1. Pb(001) on TaC(110) (rock salt structure): ML-r2SCAN+rVV10 (remark: this method failed a lab check) interfacial work of adhesion (bounded above by 2γ of the metal) 0.92 J m-2
2. C<sub>16</sub>H<sub>14</sub>BrSiO<sub>4</sub> (P2<sub>1</sub>, monoclinic): ML-r2SCAN+rVV10 energy difference between the first and second conduction bands 0.03 eV
3. MgNiRh (Imma): ML-r2SCAN meta-GGA interband ε<sub>2</sub> at 3 eV 10.6
4. Rh<sub>2</sub>Ga<sub>4</sub>CaO<sub>10</sub> (Immm, orthorhombic), at 300 kelvin: ML-r2SCAN meta-GGA κ<sub>L</sub> along c 4.9 W/mK
5. W<sub>2</sub>Fe<sub>2</sub>O<sub>9</sub> (C2/c, monoclinic): ML-HSE06 hybrid DFT saturation magnetization 0.000 T
6. Ru<sub>2</sub>Ga<sub>24</sub>CrMn (Imm2, orthorhombic): ML-r2SCAN meta-GGA mean atomic volume 17.1 Å^3/atom
7. Mo<sub>3</sub>Mg<sub>3</sub>B<sub>4</sub> (Amm2, orthorhombic): ML-r2SCAN meta-GGA absorption cross section per unit volume of a small sphere in water from 400 to 700 nm 12.4 μm²/μm³
8. NbGdO<sub>4</sub> (P2/c, monoclinic), at 300 kelvin: ML-r2SCAN meta-GGA median group velocity of heat-carrying phonons 2.96 km/s
9. Y (P6<sub>3</sub>/mmc, hexagonal), neutral V<sub>Y</sub>, at the Y-rich extreme: ML-r2SCAN meta-GGA formation energy before geometry optimization 2.19 eV
10. CdAg<sub>2</sub>SiSe<sub>4</sub> (Pm, monoclinic), V<sub>Ag</sub>: ML-r2SCAN with HSE06 band edges (remark: further charges may be stable) (0/-) defect level below the bottom of the conduction band 1.07 eV
11. BiY<sub>3</sub>Se<sub>2</sub> (P-3m1, trigonal): ML-r2SCAN+rVV10 optical reflectivity R at 450 nm 28.7 %
12. junction between InGaAs (93.75% In) and GaAlAs (75% Ga), coherently strained to (001)-oriented InP: ML-HSE06 with spin–orbit coupling estimated energy gap of In<sub>0.9375</sub>Ga<sub>0.0625</sub>As 0.331 eV